According to ML-r2SCAN with HSE06 band edges, GaN (10-10) covered by PtSi (remark: this method failed a lab check) has a Schottky barrier to the conduction band of 0.78 eV. According to ML-r2SCAN with HSE06 band edges, ScB12 on β-Ga2O3(100) (remark: this method failed a lab check) has a Schottky barrier to the conduction band of 0.11 eV. According to ML-r2SCAN with HSE06 band edges, GaAs (001) covered by W5Si3 (remark: this method failed a lab check) has a Schottky barrier to the conduction band of 0.67 eV. At the ML-r2SCAN with HSE06 band edges level, InAlP2 (001) covered by ZrNi (remark: this method failed a lab check) shows a Schottky barrier to the conduction band of 0.94 eV. At the ML-r2SCAN with HSE06 band edges level, Si (110) covered by TiIr, with interfacial Se (remark: this method failed a lab check) shows a Schottky barrier to the conduction band of 0.35 eV. At the ML-r2SCAN with HSE06 band edges level, diamond (001) covered by PtSb (remark: this method failed a lab check) shows a Schottky barrier to the conduction band of 4.53 eV. At the ML-r2SCAN with HSE06 band edges level, Si (001) covered by MoN (remark: this method failed a lab check) shows a Schottky barrier to the conduction band of 0.50 eV. According to ML-r2SCAN with HSE06 band edges, TaNi2Ga on SiGe(001) (remark: this method failed a lab check) has a Schottky barrier to the conduction band of 0.63 eV. At the ML-r2SCAN with HSE06 band edges level, SiGe (110) covered by Be5Au (remark: this method failed a lab check) shows a Schottky barrier to the conduction band of 0.76 eV. According to ML-r2SCAN with HSE06 band edges, AlAs (110) covered by Rh2Ge (remark: this method failed a lab check) has a Schottky barrier to the conduction band of 0.86 eV. According to ML-r2SCAN with HSE06 band edges, SiGe (110) covered by LaZn (remark: this method failed a lab check) has a Schottky barrier to the conduction band of 0.65 eV. At the ML-r2SCAN with HSE06 band edges level, Cd2SeTe (001) covered by V3Sb (remark: this method failed a lab check) shows a Schottky barrier to the conduction band of 0.07 eV. According to ML-r2SCAN with HSE06 band edges, GaSb (001) covered by YRh2 (remark: this method failed a lab check) has a Schottky barrier to the conduction band of 0.19 eV. At the ML-r2SCAN with HSE06 band edges level, N-terminated diamond (110) covered by TiSi (remark: this method failed a lab check) shows a Schottky barrier to the conduction band of 2.69 eV. At the ML-r2SCAN with HSE06 band edges level, CdS (0001) covered by Ti2Pd (remark: this method failed a lab check) shows a Schottky barrier to the conduction band of -0.32 eV. At the ML-r2SCAN with HSE06 band edges level, ZnO (0001) covered by NbGe2 (remark: this method failed a lab check) shows a Schottky barrier to the conduction band of -0.47 eV. According to ML-r2SCAN with HSE06 band edges, AlN (0001) covered by NbCrN (remark: this method failed a lab check) has a Schottky barrier to the conduction band of 2.95 eV. At the ML-r2SCAN with HSE06 band edges level, GaN (0001) covered by Mo3Si (remark: this method failed a lab check) shows a Schottky barrier to the conduction band of 0.92 eV. At the ML-r2SCAN with HSE06 band edges level, Si (111) covered by PdSb2, with interfacial Sn (remark: this method failed a lab check) shows a Schottky barrier to the conduction band of 0.65 eV. At the ML-r2SCAN with HSE06 band edges level, O-terminated diamond (001) covered by Ca5Si3 (remark: this method failed a lab check) shows a Schottky barrier to the conduction band of 3.52 eV. At the ML-r2SCAN with HSE06 band edges level, InAlAs2 (001) covered by ScPt3 (remark: this method failed a lab check) shows a Schottky barrier to the conduction band of 0.55 eV. According to ML-r2SCAN with HSE06 band edges, In2AsP (110) covered by V2C (remark: this method failed a lab check) has a Schottky barrier to the conduction band of -0.14 eV. At the ML-r2SCAN with HSE06 band edges level, Ge (111) covered by LaPt2 (remark: this method failed a lab check) shows a Schottky barrier to the conduction band of 0.51 eV. At the ML-r2SCAN with HSE06 band edges level, Ge (001) covered by VB2 (remark: this method failed a lab check) shows a Schottky barrier to the conduction band of 0.60 eV. At the ML-r2SCAN with HSE06 band edges level, 4H-SiC (0001) covered by Re2P (remark: this method failed a lab check) shows a Schottky barrier to the conduction band of 1.29 eV. According to ML-r2SCAN with HSE06 band edges, N-terminated diamond (110) covered by TiPt3 (remark: this method failed a lab check) has a Schottky barrier to the conduction band of 2.63 eV. At the ML-r2SCAN with HSE06 band edges level, AlGaN2 (0001) covered by Lu3Si5 (remark: this method failed a lab check) shows a Schottky barrier to the conduction band of 1.57 eV. According to ML-r2SCAN with HSE06 band edges, Si (001) covered by YS (remark: this method failed a lab check) has a Schottky barrier to the conduction band of 0.51 eV. According to ML-r2SCAN with HSE06 band edges, Si (001) covered by CuAl (remark: this method failed a lab check) has a Schottky barrier to the conduction band of 0.51 eV. According to ML-r2SCAN with HSE06 band edges, Si (001) covered by LaTe, with interfacial Se (remark: this method failed a lab check) has a Schottky barrier to the conduction band of 0.38 eV. According to ML-r2SCAN with HSE06 band edges, GaP (001) covered by PdZn (remark: this method failed a lab check) has a Schottky barrier to the conduction band of 1.27 eV. According to ML-r2SCAN with HSE06 band edges, InAlAs2 (110) covered by HfRh3 (remark: this method failed a lab check) has a Schottky barrier to the conduction band of 0.55 eV.